- Al5 Y4 [P63/mmc]: ML-r2SCAN (remark: without LO-TO splitting) top optical phonon 339 cm-1
- Co1 Ir7 Si8 [P-1]: ML-r2SCAN (remark: without LO-TO splitting) top optical phonon 476 cm-1